At the ML-RPBE level, the (111) face of PrCuGa2 (Cmmm) shows an adsorption energy of H by RPBE of -0.24 eV.
At the ML-r2SCAN with HSE06 band edges level, a native In interstitial (In_i) in spinel magnesium indium selenide (remark: further charges may be stable) shows a transition level above valence band (+1/0) of 1.79 eV.
According to ML-r²SCAN, ScSn2 on GaP(110) has an interface energy of 0.21 J/m².
At the ML-r2SCAN with hybrid band edges level, amorphous Pr0.9Si0.1O1.55 on GaN (remark: a learned potential made the glass; this method failed a lab check; 4f levels left out) shows an electron barrier of 1.75 eV.
According to ML-HSE06 + SOC, the interface of InxGa1−xN (x = 0.0625) with AlxGa1−xN (x = 0.0625), (0001) orientation, at the in-plane lattice constant of ZnO (remark: this method failed a lab check) has an electron barrier from the first layer into the second of 0.21 eV.
According to ML-r²SCAN, Y6Zn7CoPdAu4 (I-4m2) has a shear modulus of 26.5 GPa.
According to ML-r²SCAN, melt-quenched amorphous ZrHfOxNy (Zr:Hf = 70:30, O:N = 83:17) (remark: a learned potential made the glass) has a static dielectric constant of 24.9.
At the ML-r2SCAN+rVV10 level, amorphous B58N42 at 1.971 g/cm³ (remark: a learned potential made the glass) shows a Young's modulus of 165 GPa.
According to ML-r²SCAN, Y4Ir4Ga (C2/m) has a bulk modulus of 124 GPa.
At the ML-r2SCAN+rVV10 level, RbK2InBi2 (Ibam) shows a shear modulus of 7.6 GPa.
According to ML-r²SCAN, Cu2MgRh4S8 (R-3m) has a hole mass of 1.96 m_e.
According to ML-r2SCAN+rVV10, BAsO4(100) [I-4] with a TiAl(001) [P4/mmm] overlayer (remark: this method failed a lab check) has a work of separation of 4.63 J/m².